Within ML-r2SCAN with HSE06 band edges, ScRu on a Si(001) substrate, with Pt segregation (remark: this method failed a lab check) is found to have an electron injection barrier of 0.37 eV.

ZrPd3 on a c-BN(110) substrate was studied in ML-r2SCAN with HSE06 band edges (remark: this method failed a lab check), where its electron injection barrier equals 2.80 eV.

Gd3Si5 on a SiGe(001) substrate was studied in ML-r2SCAN with HSE06 band edges (remark: this method failed a lab check; 4f levels left out), where its electron injection barrier equals 0.44 eV.

AuCu3 on O-terminated diamond(111) was studied in ML-r2SCAN with HSE06 band edges (remark: this method failed a lab check), where its electron injection barrier equals 3.98 eV.

Within ML-r2SCAN with HSE06 band edges, VNi2Ga on a CdSe(10-10) substrate (remark: this method failed a lab check) is found to have an electron injection barrier of -0.18 eV.

Within ML-r2SCAN with HSE06 band edges, Ni3Si on a F-terminated diamond(001) substrate (remark: this method failed a lab check) is found to have an electron injection barrier of 1.62 eV.

Zr3Si2 on an AlGaN2(000-1) substrate was studied in ML-r2SCAN with HSE06 band edges (remark: this method failed a lab check), where its electron injection barrier equals 1.74 eV.

Within ML-r2SCAN with HSE06 band edges, AuIn2 on a β-Ga2O3(-201) substrate (remark: this method failed a lab check) is found to have an electron injection barrier of 0.50 eV.

Within ML-r2SCAN with HSE06 band edges, TiNi2Ga on InP(001) (remark: this method failed a lab check) is found to have an electron injection barrier of 0.23 eV.

Within ML-r2SCAN with HSE06 band edges, La3Sn7 on an AlN(000-1) substrate (remark: this method failed a lab check) is found to have an electron injection barrier of 2.99 eV.

HfSn on a GaP(110) substrate was studied in ML-r2SCAN with HSE06 band edges (remark: this method failed a lab check), where its electron injection barrier equals 1.07 eV.

Within ML-r2SCAN with HSE06 band edges, Ti3Pt on an AlGaAs2(001) substrate (remark: this method failed a lab check) is found to have an electron injection barrier of 0.81 eV.

Within ML-r2SCAN with HSE06 band edges, V3Sb on a 4H-SiC(000-1) substrate (remark: this method failed a lab check) is found to have an electron injection barrier of 1.41 eV.

V3Rh on an InAlP2(001) substrate was studied in ML-r2SCAN with HSE06 band edges (remark: this method failed a lab check), where its electron injection barrier equals 1.06 eV.

Within ML-r2SCAN with HSE06 band edges, RuGa on AlGaN2(0001) (remark: this method failed a lab check) is found to have an electron injection barrier of 1.77 eV.

Within ML-r2SCAN with HSE06 band edges, Pd3Sn on an AlN(10-10) substrate (remark: this method failed a lab check) is found to have an electron injection barrier of 3.17 eV.

Within ML-r2SCAN with HSE06 band edges, NbO on a Ga2AsP(110) substrate (remark: this method failed a lab check) is found to have an electron injection barrier of 1.09 eV.

Within ML-r2SCAN with HSE06 band edges, Mo2N on 3C-SiC(110) (remark: this method failed a lab check) is found to have an electron injection barrier of 0.54 eV.

OsO2 on a Si(110) substrate was studied in ML-r2SCAN with HSE06 band edges (remark: this method failed a lab check), where its electron injection barrier equals 0.38 eV.

Within ML-r2SCAN with HSE06 band edges, TiGa3 on a Si(001) substrate, with Sb segregation (remark: this method failed a lab check) is found to have an electron injection barrier of 0.28 eV.

Fe5Si3 on Si(001) was studied in ML-r2SCAN with HSE06 band edges (remark: this method failed a lab check), where its electron injection barrier equals 0.57 eV.

ZrCr2 on a ZnTe(110) substrate was studied in ML-r2SCAN with HSE06 band edges (remark: this method failed a lab check), where its electron injection barrier equals 0.80 eV.

Nb6C5 on Si(001), with segregated O was studied in ML-r2SCAN with HSE06 band edges (remark: this method failed a lab check), where its electron injection barrier equals 0.37 eV.

Within ML-r2SCAN with HSE06 band edges, YIn on a GaN(000-1) substrate (remark: this method failed a lab check) is found to have an electron injection barrier of 0.47 eV.